These calculated values have been blurred a little, so none is exact.

System: a pair made of a C-on-O substitution and a Ga interstitial in beta-Ga2O3 (remark: C_O–Ga_i(+6) may not be converged); functional: approximate r²SCAN; binding energy (positive if they attract) (C_O(+3) + Ga_i(+3) → C_O–Ga_i(+6)): about -1.54 eV.
Modelling F on O's site next to Hf on Al's site in α-Al2O3 (R-3c) with approximate PBE0, one finds that the transition level above valence band (+2/+1) is 6.18 eV.
Property: segregation energy from the bulk; system: the P-doped a-Ti0.50(Si,Ge)0.50/Si0.5Ge0.5 interface (sample 4, dopant on Si site 1 in layer 1, coordination 2 Ti + 1 Ge + 3 Si); approximate r2SCAN (Ansatz, unrelaxed, k points: 2) value: about -0.6 eV.
Evaluating the migration barrier (in all three dimensions) for Al hopping between interstitial positions in ZnTe (F-43m, zinc-blende, q=+3) (remark: In r2SCAN a form with the displaced host atom further from the guest, or the host further rearranged, lies up to 0.5 eV below the lowest compact form) with approximate HSE06 gives about 0.77 eV.
At the approximate HSE06 + SOC level, the segregation energy from the bulk for substitutional Sb on Si site 22, coordinated by 7 Ti, 1 Ge and 1 Si, in the amorphous layer at the Ti0.50(Si,Ge)0.50/Si0.5Ge0.5 interface (wide sample 4) is about -1.07 eV.
